C1 S2 Se1 Sn4 (space group No. 141) / ML-r2SCAN+rVV10 / product of resistivity and electron mean free path along the least favourable axis: 50 ×10⁻¹⁶ Ω m²